monoclinic strontium radium oxide (SrRaO2) [C2/c] was studied in ML-r2SCAN+rVV10, where its heat of formation equals -2.76 eV per atom.
A (010) slab of orthorhombic potassium lithium germanide (K3LiGe4) [Pnma] (from the bulk band edges) was studied in ML-HSE06, where its ionisation energy equals 2.72 eV.
Within ML-r2SCAN, Co31Fe55Nb14 metallic glass (remark: a learned potential made the glass) is found to have a per-atom formation energy of 0.10 eV per atom.
Within ML-r2SCAN with HSE06 band edges, Ho replacing Ca in triclinic CaZr(PO4)2 [P-1] (remark: further charges may be stable; 4f levels left out) is found to have a transition level ε(+/0) measured from the VBM of 4.89 eV.
Within ML-HSE06, a (01-11) slab of trigonal gallium aluminum fluoride (Ga2AlF9) [P-3m1] (from the bulk band edges) is found to have an ionisation energy of 12.06 eV.
Within ML-r2SCAN, the (001) surface of ZrTiNi2Ge4 [P4mm] is found to have a workfunction of 4.78 eV.
Within ML-r2SCAN+U, La2MnTaO6 [Pmc21] is found to have a hole eff. mass of 4.0 mₑ.
Within ML-r2SCAN+rVV10, triclinic Ba2SeS6 [P-1] is found to have a heat of formation of -1.13 eV per atom.